Output of a DFT surrogate for materials that may not exist:

[ML-r2SCAN+rVV10] Hg₈In₃K₃ (Immm, #71), (1 0 1) surface plane: surface energy = 0.48 J/m2